1. rhombohedral ZnMg5Hf5CN8 [R-3m, No. 166]: ML-r2SCAN permittivity at 633 nm (ε2) 2.3
2. Ag2CaInF7 [Imma], (121) surface, from the bulk band edges: ML-HSE06 electron affinity 4.16 eV
3. Ti2CrGa2 [P4/mbm]: ML-r2SCAN magnon bandwidth 317 meV
4. rhombohedral Hf2AsSe2 [R-3m, No. 166]: ML-r2SCAN+rVV10 interband ε2 (1.25 eV) 6.0